Estimates for ideal, clean interfaces

Formula; Method; Remark; Interfacial work of separation [J m⁻²]
CsCl-type TmTl(100)/orthorhombic YF3(010) junction; estimated r2SCAN+rVV10; this method failed a lab check: work of separation; 1.03
hexagonal LaCu2(0001)/orthorhombic HfSi(210) junction; estimated r2SCAN+rVV10; -; 2.63
Al(001)–La-ended La2SiO5(010) interface; estimated r2SCAN+rVV10; this method failed a lab check: a work of adhesion's change between two substrates; 1.08
P42/nmc Nb4O5(201) on Fd-3m Si(111); estimated r2SCAN+rVV10; this method failed a lab check: work of separation; 2.08
Fm-3m ScS(100) on Fd-3m C(111); estimated r2SCAN+rVV10; this method failed a lab check: work of separation; 3.74
Pt(111)–B-ended ScB2(0001) interface; estimated r2SCAN+rVV10; this method has passed no lab check, and failed one on pairs that react; 4.76
orthorhombic HfSi(001)/tetragonal ZnCN2(110) junction; estimated r2SCAN+rVV10; this method failed a lab check: work of separation; 1.13
orthorhombic YGe3(001)/orthorhombic Nb2C(011) junction; estimated r2SCAN+rVV10; -; 2.66